Estimates, from a fitted model

# ML-estimated c-axis lattice constant [Å]; ML-estimated fusion temperature [K]; ML-estimated thermal conductivity κ [W/m·K]; ML-estimated modulus of rigidity [GPa]
La2BaV2O9 (I4/mmm), 12.8 1714 2.07 36
Cu0.96Pt0.04O (P42/mmc), 6.6 1442 6.6 35
Cs6 O6 Rb1 Ta1 (R-3m), 15.3 984 0.53 10
Al2 Ni1 Si1 V4 (I4/mcm), 8.0 1714 7.3 90
As2 Cu2 Se1 Sm1 (P-3m1), 7.9 1365 4.23 35
SrRu0.9Pd0.1O3 (I4/mcm), 11.0 1784 3.65 56
Li2 O12 Sr1 V4 (P4/nbm), 6.9 1059 1.98 27
Hf2 O5 Se2 Tb2 (I4/mmm), 16.5 2289 2.76 64
OsIn2.7Cd0.3 (P42/mnm), 7.1 1237 4.20 52
Cd1 Na1 Sb1 (P63/mmc), 8.0 922 1.19 13
ScPd6Se4 (P-6m2), 5.0 1282 3.29 29
Dy2Ni7B3 (P6/mmm), 8.4 1633 25.6 80
Nb0.18Ta0.82S2 (R3m), 20.6 1643 10.0 33
Co5 H6 O18 V6 (P-3c1), 7.5 1436 3.32 56
Sr2CuO3F (I4/mmm), 14.8 1552 2.71 52
Co2Si3Se3 (R3), 10.1 1388 11.2 79